Machine-learning estimates, not calculations

crystal  space group  case  functional  remark  result
monoclinic HfO2  -  Cd_Hf substitution paired with Lu at a Hf site  estimated HSE06  -  binding energy of the neutral pair 0.84 eV
α-Al2O3  -  C on Al's site next to interstitial F  surrogate HSE06  -  stabilization energy of the pair in C_Al(-3) + F_i(-1) + 2 e⁻ → C_Al–F_i(-6) 0.75 eV
In2O3  Ia-3  Ni_In + V_In complex [+4], bixbyite  ML-r2SCAN  -  diffusion barrier 2.85 eV
C  Fd-3m  C_i-F_i complex  ML-estimated HSE06  -  complex binding energy for total charge -1 1.61 eV
alpha-GaN  -  Hf replacing a Ga atom paired with a Cr_i interstitial  ML-estimated HSE06  shallow levels aren't counted  +3/+2 charge-state transition energy above the VBM 1.09 eV
4H-silicon carbide  -  bismuth atom occupying a silicon lattice site neighboring a vanadium atom occupying a silicon lattice site  estimated HSE06  -  pairing energy (E_F at the VBM, positive = bound) -0.23 eV
low quartz (SiO2)  -  1NN complex of Y at a site normally held by Si with O at an interstitial site  ML-predicted HSE06  -  binding energy of the complex formed via Y_Si(0) + O_i(0) → Y_Si–O_i(0) 1.9 eV
wurtzite AlN  -  Mg_Al substitution next to a Si_N substitution  ML-HSE06  -  charge-conserving binding energy for Mg_Al(-1) + Si_N(+2) → Mg_Al–Si_N(+1) 1.64 eV
β-Si3N4  -  nearest-neighbor pair of a C_i interstitial and substitutional Ti on the Si sublattice  ML-predicted HSE06  -  complex binding energy for total charge 0 0.83 eV
beta-Ga2O3  C2/m  vacancy of Ga next to interstitial O  ML-predicted HSE06  -  binding energy (attraction positive) for v_Ga(+1) + O_i(+1) → v_Ga–O_i(+2) 1.82 eV
α-quartz GeO2  -  Hf substituting for Ge paired with a Mn_i interstitial  ML-estimated HSE06  shallow levels aren't counted  +1/0 thermodynamic level (from VBM) 4.26 eV
rutile SnO2  -  first-neighbour pair formed by one Sb atom in place of a host Sn atom and the Be interstitial  surrogate HSE06  -  pair binding energy for a Fermi level at the conduction band's bottom -0.42 eV